Output of a DFT surrogate (not calculations):

ML-r2SCAN with HSE06's shift run on amorphous Ge30Ga22Se48 (remark: a learned potential made the glass; this method failed a lab check) finished: estimated Tauc gap = 0.94 eV
ML-r²SCAN run on LuHfNbIn2C3N10 (P-1), (100) surface finished: surface energy = 0.50 J/m2
ML-HSE run on MgWO₄ (P2/c), Cl_{O} center (remark: further charges may be stable) finished: transition level above valence band (+1/0) = 3.80 eV
ML-r²SCAN run on FeNi₃ (C2/m) finished: plasma frequency = 6.61 eV